Estimated by a model fitted to DFT

According to ML-predicted HSE06, Mg migration by the vacancy mechanism in SiC [P63mc] (4H, on C's site, paired with a vacancy of C, charge +2) has an energy barrier for diffusion (excluding formation) of 4.94 eV. According to surrogate HSE06, C at a Hf site next to a Si atom occupying a Hf site in monoclinic HfO2 has a charge-conserving binding energy for C_Hf(+2) + Si_Hf(+1) → C_Hf–Si_Hf(+3) of 1.18 eV. At the ML-HSE06 hybrid DFT level, substitutional S complexed with an interstitial vanadium atom in Si shows a binding energy (positive if they attract) (between neutral defects) of 1.65 eV.